Q: What does ML-r²SCAN+rVV10 with HSE06 band edges give for Pnma NiSi(001) on P-4m2 InGaSb2(100) [zincblende (110)], fit 3 (remark: this method failed a lab check)?
A: The electron barrier is 0.01 eV.

Q: What does ML-r²SCAN+rVV10 with HSE06 band edges give for Pa-3 PdAs2(110) on R-3m RbPrSe2(0001) (remark: this method failed a lab check; 4f levels left out)?
A: The electron barrier is 2.49 eV.

Task: estimate the ML-r²SCAN+rVV10 with HSE06 band edges result for P4/mbm Mo3B2(110) on Pnma YF3(010) (remark: this method failed a lab check).
Answer: electron barrier 3.42 eV

Q: What does ML-r²SCAN+rVV10 with HSE06 band edges give for a film of RuO2(110) on monoclinic BiVO4(110) (remark: this method failed a lab check)?
A: The electron barrier is 1.46 eV.

Task: estimate the ML-r²SCAN+rVV10 with HSE06 band edges result for Fm-3m LaH2(111) on I-4 ZnAl2Se4(100) (remark: this method failed a lab check).
Answer: electron barrier 0.72 eV

Task: estimate the ML-r²SCAN+rVV10 with HSE06 band edges result for a film of Zn(0001) on CaF2(111), lattice match 3 (remark: this method failed a lab check).
Answer: electron barrier 3.42 eV

Q: What does ML-r²SCAN+rVV10 with HSE06 band edges give for a film of CaAg(010) on BaTe2(101) (remark: this method failed a lab check)?
A: The electron barrier is 0.47 eV.

Task: estimate the ML-r²SCAN+rVV10 with HSE06 band edges result for a film of PrMg(111) on B4C(010) (remark: this method failed a lab check; 4f levels left out).
Answer: electron barrier 2.13 eV